Estimates, from a fitted model

Columns: ML-estimated highest phonon frequency [THz]; ML-estimated Young's modulus [gigapascals]
Fe2.457Cr0.25Mg0.253Mn0.019Al0.021O4 [Fd-3m], 21.1, 162
Sr2PdCl2O2, 14.4, 90
LuPtO3, 19.9, 187
La0.89Mo3.6C0.4Sb12.02, 9.30, 127
TlCr2SnP7O23, 38.3, 91
K3La3Mg2GeS10, 11.8, 52
NiC12, 45.7, 305
MnSn8Se2I12Br2, 5.15, 24.3
CaAg2CuV2O8, 27.0, 76
ZnNi2TeO6, 21.6, 192
Hf0.4Ti0.6SiO4, 31.4, 273
SrV2O5, 28.7, 106
LiSn1.96Ge0.04As2, 9.14, 60
Tl2Pd0.97Co0.03Cl4, 10.1, 15.8
CaCoO2, 18.3, 141
KLuSe2, 5.67, 65
Cd0.19Zn0.81Se, 6.87, 68
BaPb2, 3.38, 43.3
Fe2PbO5, 21.1, 162
GdMg2ScMo2O11, 27.4, 117
GaSbSe4, 8.53, 31.6
Rb3As2I9 [P-3m1, #164], 5.81, 16.5
Ca2Te4Br2O15, 24.8, 70
BaCO2, 44.1, 45.6